Surrogate-model predictions

## R3̄c Ni₃C(101̄4)/Pm3̄m Ni₃Si(100)
ML-predicted r²SCAN+rVV10 results
work of separation per unit area: 4.42 J/m^2

## P3̄m1 Ba₅Nb₄O₁₅(0001)/Fm3̄m PbF₂(111)
ML-predicted r²SCAN+rVV10 results
work of separation per unit area: 0.44 J/m^2

## P63/mmc Ti3AlC2(0001) on Fm-3m PtIn2(111)
ML-predicted r²SCAN+rVV10 results
work of separation per unit area: 2.87 J/m^2

## Pm-3m TaIr3(110) on F-43m BN(110)
ML-predicted r²SCAN+rVV10 results
remark: this method failed a lab check: work of separation
work of separation per unit area: 2.23 J/m^2

## Fm3̄m TiN(100)/Fm3̄m LiH(100)
ML-predicted r²SCAN+rVV10 results
remark: this method failed a lab check: work of separation
work of separation per unit area: 0.47 J/m^2

## Cmc21 MoP2(010) on C2/m As2Te3(100)
ML-predicted r²SCAN+rVV10 results
remark: this method failed a lab check: work of separation
work of separation per unit area: 0.36 J/m^2

## Pt(111)/Pd₂Si(112̄1) (Fe2P structure) interface
ML-predicted r²SCAN+rVV10 results
remark: this method has passed no lab check, and failed one on pairs that react
interface separation energy: 3.86 J/m^2

## I4/mcm CuAl2(110) on Pm-3m ZrIr3(111)
ML-predicted r²SCAN+rVV10 results
work of separation per unit area: 4.62 J/m^2

## R3̄m Bi(011̄2)/P2₁3 RhSi(100)
ML-predicted r²SCAN+rVV10 results
work of separation per unit area: 1.51 J/m^2

## I4/mmm ZrH₂(101)/Pm3̄m PdCu₃(100)
ML-predicted r²SCAN+rVV10 results
work of separation per unit area: 2.74 J/m^2

## Pm3̄m Ti₃InN(110)/Ia3̄ La₂O₃(110)
ML-predicted r²SCAN+rVV10 results
remark: this method failed a lab check: work of separation
work of separation per unit area: 2.63 J/m^2

## R-3m Bi4Se3(0001) on P21/c MoO2(010)
ML-predicted r²SCAN+rVV10 results
work of separation per unit area: 0.44 J/m^2